crystal & space group & method & result \\
\hline
monoclinic NaGaW2O8 & P2/c, no. 13 & ML-r²SCAN+U+rVV10 & effective hole mass 4.3 m₀ \\
C5H6N6S4 & P-1 & ML-r²SCAN+rVV10 & effective hole mass 6.5 m₀ \\
orthorhombic Ca7SnP6 & Ibam, no. 72 & ML-HSE06 with spin-orbit coupling where it matters, averaged at 300 K, over all directions & average hole effective mass (HSE06) 0.67 m₀ \\
cubic Ra2BNpO6 & Fm-3m, no. 225 & ML-DFT (r2SCAN) & effective hole mass 6.2 m₀ \\
monoclinic MnAl2V9Ga2O20 & P2_1, no. 4 & ML-r²SCAN+U & effective hole mass 14.2 m₀ \\
tetragonal Rb4Mg3Cl10 & I4/mmm, no. 139 & ML-r²SCAN+rVV10 & effective hole mass 4.0 m₀ \\
orthorhombic KBaSrAlTe2O2 & Pnma, no. 62 & ML-r²SCAN+rVV10 & effective hole mass 0.82 m₀ \\
rhombohedral CdScAsSe & R3m, no. 160 & ML-r²SCAN+rVV10 & effective hole mass 0.41 m₀ \\